{"formula": "vanadium copper nickel telluride (V2CuNi2Te8)", "sg": "Pc, monoclinic", "xc": "ML-r2SCAN", "bulk modulus K [GPa]": 35.4}
{"formula": "actinium gallium arsenide (Ac2GaAs3)", "sg": "Cmc21, orthorhombic", "xc": "ML-r²SCAN+rVV10", "predicted E_gap [eV]": 0.35}
{"formula": "Amm2 BaTiO3(100) contacted by Pm-3m NdHg(100)", "xc": "ML-r²SCAN+rVV10 with HSE06 band edges", "remark": "this method failed a lab check; 4f levels left out", "electron barrier height [eV]": 0.14}
{"formula": "Ti-Nb-Al compound Ti3Nb3Al2", "sg": "R3m, rhombohedral", "case": "(10-14)-oriented surface", "xc": "an ML model of the study of adsorption in HSE06+D4 (starting from r²SCAN+rVV10's structures)", "adsorption energy of oxygen from HSE06 with the D4 dispersion correction [eV]": -3.15}
{"formula": "Cr-Zn compound Cr4Zn", "sg": "I4/m, tetragonal", "case": "(001)-oriented surface", "xc": "ML-r2SCAN", "work function [eV]": 4.03}
{"formula": "cesium sodium lutetium oxide (Cs2Na3LuO4)", "sg": "P2, monoclinic", "xc": "ML-r2SCAN", "average electron effective mass [m_0]": 0.44}
{"formula": "Ta on AlGaAs2(001)", "xc": "ML-r2SCAN", "specific interface energy γi [J m-2]": 0.53}
{"formula": "Zn solute in Co at 900 K", "xc": "ML-r2SCAN", "free energy change per solute atom on segregation from the bulk to grain boundaries [eV]": -0.16}
{"formula": "Ba3Re on HfSiO4", "xc": "ML-r2SCAN", "remark": "a learned potential made the glass", "work of adhesion Wad for rigid separation [J m-2]": 2.48}
{"formula": "Rb2InNaF6", "sg": "Fm-3m", "case": "(111) surface", "xc": "ML-r²SCAN+rVV10", "E_vac − E_VBM [eV]": 6.54}
{"formula": "(GeF6)(F2)", "sg": "P-1", "case": "(1-20) surface", "xc": "ML-r²SCAN+rVV10", "surface energy [J m-2]": 0.11}
{"formula": "Sc2NbAsO8", "sg": "P4mm, tetragonal", "case": "O-site vacancy", "xc": "ML-DD-RSH-CAM", "remark": "further charges may be stable", "(0/-1) defect level above the top of the valence band [eV]": 4.02}